Approximate values from a learned model for known or invented materials

Crystal; Space group; Case; Functional; Remark; Result
Cs6US6; R-3, No. 148; -; ML-r2SCAN+rVV10; -; hole mass 4 m_e
Sr5Au2O8; I4/mmm; -; ML-r²SCAN; -; energy of formation -2.2 eV per atom
a-Ga15Sb9Te62Se14; -; -; ML-HSE06; a learned potential made the glass; estimated gap without tail states 1.3 eV
a-(B2O3)0.667(MgO)0.333; -; -; ML-r2SCAN with HSE06's shift; "a learned potential made the glass; this method failed a lab check"; estimated Tauc gap 7.3 eV
AgZn2InS4; Cm; neutral Ag vacancy, Ag-rich; ML-r2SCAN+rVV10; -; defect formation energy 0.7 eV
Nb2Ge; Pnnm, No. 58; -; ML-r²SCAN; -; estimated band gap 0.0 eV
interface of NaTaO3 with PbGeO3, pseudomorphic on PbTiO3(001); -; -; an ML model of a dielectric-dependent hybrid with spin–orbit coupling; this method failed a lab check; hole barrier from the first layer into the second -1.0 eV
bilayer AgInBr4O12; -; -; ML-r2SCAN+rVV10; this method failed a lab check; work of separation 0.57 J/m²